# Machine-learning estimates for possibly hypothetical materials

1. AgInSeS (space group Cc), Zn_{In}: ML-DFT-HSE06 (remark: further charges may be stable) (0/-) thermodynamic transition level above the valence band edge 0.02 eV
2. BaRu in contact with a-ZrO₂, with 2 interfacial O atoms per nm²: ML-DFT-r2SCAN (remark: a learned potential made the glass) unrelaxed work of separation 2.58 J/m^2